Surrogate-model predictions

Compound & Functional & Remark & Interfacial work of separation [J/m^2] \\
\hline
P63/mmc Ti3Al(0001) on Cmc21 Si2N2O(100) & estimated r2SCAN+rVV10 & this method failed a lab check: work of separation & 3.8 \\
I41/amd Mg2NF(001) on P4/nmm Bi2OS2(001) & estimated r2SCAN+rVV10 & - & 0.77 \\